Neural-network predictions for materials that may not exist.

According to an ML model of a learned potential, amorphous Si84Mg13Ta3 oxynitride with 21% N has a mass density of 2.70 g/cc.